Calculated results with some random noise added

When a complex of an Y atom occupying a Hf site and a H_i interstitial in o-HfO2 (Pca21) is calculated with approximate HSE06 (remark: the host may rearrange around Y_Hf(+1)), the binding energy (positive if they attract) (Fermi level at the host's own trapped hole's level) is -0.28 eV.